ML-r2SCAN gives GdNi4Ag (space group F-43m) (remark: without LO-TO splitting) a highest optical phonon frequency at Γ of 293 cm-1.